According to ML-hybrid DFT (HSE06), C7H7N3O2S [P-1] has an estimated band-gap energy of 3.59 eV. At the ML-hybrid DFT (HSE06) level, MgCa3Br6Cl2 [C2/m] shows an estimated band-gap energy of 5.79 eV. According to ML-hybrid DFT (HSE06), Co2Na3Br4Cl4 [P3] has an estimated band-gap energy of 1.57 eV. According to ML-hybrid DFT (HSE06), HfO4Se [C2/c] has an estimated band-gap energy of 5.20 eV. At the ML-hybrid DFT (HSE06) level, ordered BaTe0.2Se0.8 [Immm] shows an estimated band-gap energy of 2.57 eV. According to ML-hybrid DFT (HSE06), Ca3Mn2Si3O12 [Ia-3d] has an estimated band-gap energy of 2.76 eV. According to ML-hybrid DFT (HSE06), Ta2Ti2Ba3KO12 [P-4m2] has an estimated band-gap energy of 0.00 eV. According to ML-hybrid DFT (HSE06), C7H10I2N2OSe [P-1] has an estimated band-gap energy of 2.76 eV. According to ML-hybrid DFT (HSE06), AgY3GeS7 [P63] has an estimated band-gap energy of 2.81 eV. At the ML-hybrid DFT (HSE06) level, SrMg3GeMoN6 [P1] shows an estimated band-gap energy of 3.48 eV. At the ML-G0W0 with spin-orbit coupling level, CoHfO4 [C2/m] shows an estimated band-gap energy of 1.56 eV. According to ML-hybrid DFT (HSE06), Al6Ga4Pb3GeO20 [C2/m] has an estimated band-gap energy of 4.53 eV. At the ML-hybrid DFT (HSE06) level, Tl4Sc4C3N3O [R3m] shows an estimated band-gap energy of 0.00 eV. According to ML-hybrid DFT (HSE06), GaIrSr2 [R3m] has an estimated band-gap energy of 0.00 eV. According to ML-hybrid DFT (HSE06), BeFBr [Cmc21] has an estimated band-gap energy of 6.69 eV. According to ML-hybrid DFT (HSE06), Sn2NH2Cl3 [Pmmn] has an estimated band-gap energy of 2.98 eV. At the ML-hybrid DFT (HSE06) level, HfAc2Se5 [P-1] shows an estimated band-gap energy of 1.59 eV. At the ML-evGW0 level, ZnTlCsF4 [P21/m] shows an estimated band-gap energy of 7.34 eV. According to ML-hybrid DFT (HSE06), TlCuPS3 [P21/c] has an estimated band-gap energy of 2.94 eV. At the ML-hybrid DFT (HSE06) level, Rh2SrO4 [P21/m] shows an estimated band-gap energy of 3.11 eV. At the ML-HSEsol level, HgP2 [C2221] shows an estimated band-gap energy of 1.01 eV. At the ML-hybrid DFT (HSE06) level, ScAgTlCl6 [C2] shows an estimated band-gap energy of 1.19 eV. At the ML-hybrid DFT (HSE06) level, MgLa2Ca [Cmm2] shows an estimated band-gap energy of 0.00 eV. According to ML-hybrid DFT (HSE06), TaAlMg2O6 [R-3m] has an estimated band-gap energy of 4.96 eV.